Co2 Ir2 Y5 [Cmce]; ML-r2SCAN meta-GGA; reflectance (dip in reflectance) 50.9 %
Ir1 La1 Mg1 Pt1 [R3m]; ML-r2SCAN meta-GGA; reflectance (dip in reflectance) 50.8 %
Hf2 In2 N3 Ta2 [P-3m1]; ML-r2SCAN meta-GGA; reflectance (dip in reflectance) 52.6 %
Sr6Sc2Ge2PtAu2 [Amm2]; ML-r2SCAN meta-GGA; reflectance (dip in reflectance) 38.8 %
Au6 Ca3 Cu2 Sc1 Ti4 [P4/mmm]; ML-r2SCAN meta-GGA; reflectance (dip in reflectance) 40.3 %
LaSc2ZnN [P4/mmm]; ML-r2SCAN meta-GGA; reflectance (dip in reflectance) 45.8 %
Sn2 Sr1 Zn3 [R3m]; ML-r2SCAN meta-GGA; reflectance (dip in reflectance) 56.6 %
Cu4 Ga3 La2 Zn1 [P-4m2]; ML-r2SCAN meta-GGA; reflectance (dip in reflectance) 44.9 %
Ta6 V1 W1 [Cmmm]; ML-r2SCAN meta-GGA; reflectance (dip in reflectance) 46.0 %
Y4RuTe2Se [P2/m]; ML-r2SCAN+rVV10; reflectance (dip in reflectance) 29.8 %
In1 S4 Sn2 V1 [Imm2]; ML-r2SCAN meta-GGA; reflectance (dip in reflectance) 35.4 %
Co1 Ru1 Ti1 Zn1 [F-43m]; ML-r2SCAN meta-GGA; reflectance (dip in reflectance) 50.8 %
HfPt3Cd2 [P4/mmm]; ML-r2SCAN meta-GGA; reflectance (dip in reflectance) 43.8 %
Cu4 In7 Y3 [C2/m]; ML-r2SCAN meta-GGA; reflectance (dip in reflectance) 50.0 %
Mn3 Ru1 Sb4 [P-3m1]; ML-r2SCAN+rVV10; reflectance (dip in reflectance) 44.2 %
As1 Ba2 Ga2 In1 Pt4 [P4/nmm]; ML-r2SCAN meta-GGA; reflectance (dip in reflectance) 37.8 %